Estimates, from a fitted model

For each compound: ML-estimated melting temperature T_m [K]; ML-estimated formation enthalpy [eV/atom]; ML-estimated volume per atom [Å³/atom]
MgSb2 | 826 -0.27 30
Na2Ge3Cu2 | 774 -0.13 19.5
GeIN | 935 -0.12 25
Co3TiSrF15 | 867 -2.81 13.5
Fe3La | 1385 0.00 17.1
In0.3Pb0.7 | 477 -0.03 29
RhTa | 2579 -0.49 15.4
Zr5Nd | 1641 -0.05 25